Estimates, from a fitted model

For each compound: ML-estimated Poisson ratio; ML-estimated thermal conductivity [W/(m K)]; ML-estimated compression modulus [GPa]
Fm3̄m Ti₃Hf₂N₂Cl₃, 0.25 4.85 89
V0.9357P0.0493O2, 0.32 2.99 159
Be₂Sc, 0.19 38.5 100
TmRhGa₂, 0.32 16.7 111
Cd₂SiH₂O₅, 0.34 3.05 76
Pd₅Rh, 0.36 57 194
Tb0.24Tm2.76TaO7, 0.26 1.19 154
Nb₂H₂C₃N, 0.25 21.2 161
NiSm₂Ba₃, 0.29 0.82 17.0
Pm₀.₈F₀.₂, 0.27 8.1 50
VTaMo, 0.37 47.7 232